Task: estimate the ML-DFT (r2SCAN) result for cubic palladium bismuth antimonide PdBiSb [F-43m].
Answer: C11 119 GPa

Task: estimate the ML-DFT (r2SCAN) result for tetragonal Tb-Y-Au compound TbY4Au5 [P4/mmm].
Answer: C11 138 GPa

Q: What does ML-DFT (r2SCAN) give for monoclinic Y-Mg-Zr-Cu compound Y2Mg8Zr8Cu [C2/m]?
A: The C11 is 108 GPa.

Q: What does ML-DFT (r2SCAN) give for Hf3ZnO [Cmcm]?
A: The C11 is 263 GPa.

Q: What does ML-DFT (r2SCAN) give for DyPd2Ge2 [I4/mmm]?
A: The C11 is 179 GPa.

Task: estimate the ML-r2SCAN+rVV10 result for tetragonal PH4TcO4 [I41/a].
Answer: C11 41 GPa

Q: What does ML-r2SCAN+rVV10 give for CoSnBS4 [P21]?
A: The C11 is 91 GPa.

Task: estimate the ML-DFT (r2SCAN) result for Y5Ru2B6 [R-3m].
Answer: C11 263 GPa

Q: What does ML-r2SCAN+U give for orthorhombic europium cerium oxide EuCeO3 [Pnma]?
A: The C11 is 186 GPa.

Q: What does ML-DFT (r2SCAN) give for cubic Ba-Hg compound BaHg [Pm-3m]?
A: The C11 is 46 GPa.

Task: estimate the ML-r2SCAN+U result for cubic tin titanium niobium oxide Sn4Ti3NbO12 [Im-3m].
Answer: C11 242 GPa

Task: estimate the ML-DFT (r2SCAN) result for trigonal uranium cobalt nickel phosphide UCo6Ni6P10 [P31m].
Answer: C11 312 GPa